Estimates, from a fitted model

# ML-estimated Debye temperature Θ_D [K]
Co2CuSn 351
TmNi2Ge2 312
Pr0.15Ce0.85RuSi 264
AlFe6Ge6 456
BaNiTe2 194
DyRu2As2 298
YCoSi3 488
Sn0.5Si0.5Sb 203
CeNb [Cmcm] 166
Al2Zn3Si3O12 675
GdPd2Sn 203
BiNiYb 196
TmNi2P2C 401
Ba3Fe7PS12 255
SeI4 103
Na2PbI4 129
LiTaS2 374
GdDyLi5ErHoTb 191
CsEu2S2 189
Ag2SnHgTe4 148
VCu 397
LaAg0.02Au0.98Ce2 136
C2ZnO4 456
HoAu1.5Ir0.5Si2 278
LaCrTeO6 435
Ba2Se3(PO)2 199
TiB2Rh 652
CdGa2S2.4Se1.6 252
Mn3RhSi 470
AgNiIn 239
AgAl0.96Ga0.04Te2 186
B3N3O2 502